Surrogate-model predictions:

BaZn$_4$O$_8$ (space group R$\bar{3}$m), point defect V$_\text{Ba}$[0], Ba-rich chemical potentials | ML-r²SCAN+U | ΔE$_f$ 8.87 eV
BaZnPF (space group P4/nmm), (102)-oriented surface, from the bulk band edges | ML-r²SCAN | E$_{vac}$ − E$_{VBM}$ 3.50 eV
Ni(111) contact to monolayer InSe | ML-r²SCAN+rVV10 with HSE06 band edges (remark: this method failed a lab check) | E$_c$ − E$_F$ at the interface 0.35 eV
largely disordered ScTc deposited on a-ZrO$_2$, interfacial oxygen 2 nm⁻² | ML-r²SCAN (remark: a learned potential made the glass) | unrelaxed work of separation 4.88 J m⁻²
Li$_4$GeTe$_3$ (space group P1) | ML-r²SCAN+rVV10 | effective hole mass 0.85 m_e
P-6m2 NbN(10-10) on P63/mmc MnTe(10-12) | ML-r²SCAN+rVV10 with HSE06 band edges (remark: this method failed a lab check) | E$_c$ − E$_F$ at the interface 1.13 eV
PbCrO(BO$_3$) (space group Pnma) | ML-r²SCAN+U | bulk modulus K 90 GPa
CsKPdTe$_2$ (space group Imm2), (110)-oriented surface | ML-r²SCAN+rVV10 | E$_{vac}$ − E$_{VBM}$ 3.48 eV
crystalline Au$_3$NbC$_4$ deposited on a-HfO$_2$, interfacial oxygen 2 nm⁻² | ML-r²SCAN (remark: a learned potential made the glass) | unrelaxed work of separation 2.59 J m⁻²
MnPd$_2$Te$_6$ (space group C2/m) | ML-r²SCAN+rVV10 | G 16.4 GPa
tetragonal MgF$_2$(100)/cubic SnTe(111) stack | ML-r²SCAN+rVV10 with HSE06 band edges | E$_v$(film) - E$_v$(substrate) -7.25 eV
Ba$_3$SrTa$_2$O$_9$ (space group P6$_3$/mmc), interstitial Ba diffusion, ion charge: 2, path: the easiest | ML-r²SCAN on a learned potential's paths | migration barrier 0.46 eV
hexagonal BaAgSb(10$\bar{1}$0)/enargite-type Cu$_3$PSe$_4$(010) stack | ML-r²SCAN+rVV10 (remark: this method failed a lab check) | interface separation energy 0.54 J m⁻²
SmFI2 (space group P63/mmc), (0001) surface | ML-r²SCAN+rVV10 (remark: 4f levels left out) | E$_{vac}$ − E$_{VBM}$ 6.60 eV
NbNi$_3$/CdSe(000$\bar{1}$) | ML-r²SCAN | interfacial energy 0.94 J m⁻²
InAlP (In content 50%)/In$_{0.0625}$Al$_{0.375}$Ga$_{0.5625}$As$_{0.125}$P$_{0.875}$ interface, strained to Si (001) | ML-HSE06 + SOC (remark: this method failed a lab check) | E$_v$(first layer) - E$_v$(second layer) -0.05 eV
P42/mnm MgF2(110) on Fm-3m TbN(100) | ML-r²SCAN+rVV10 with HSE06 band edges (remark: 4f levels left out) | E$_v$(film) - E$_v$(substrate) -6.85 eV
Cs2Mg6Cd3Br2F18 (space group P2), (101) surface | ML-r²SCAN+rVV10 | surface energy σ 0.61 J m⁻²
MgSnSi$_2$O$_6$ (space group C2/c) | ML-r²SCAN | effective hole mass 3.9 m_e
Au$_2$InS$_2$ (space group P2$_1$/c) | ML-HSE | predicted bandgap 1.12 eV
CrMoH$_2$Br$_3$F$_4$ (space group Pcca) | ML-r²SCAN+U | average electron effective mass 6.8 m_e
Pt$_7$Cu/In$_2$AsP(110) | ML-r²SCAN | interfacial energy -0.28 J m⁻²
Mg$_3$Al$_3$Ga$_2$Si$_2$ (space group P4$_2$/mcm) | ML-r²SCAN | predicted bandgap 0.00 eV
Co(0001) coating on Ti$_2$N(110) | ML-r²SCAN+rVV10 (remark: this method failed a lab check) | work of interfacial separation per unit area 3.60 J m⁻²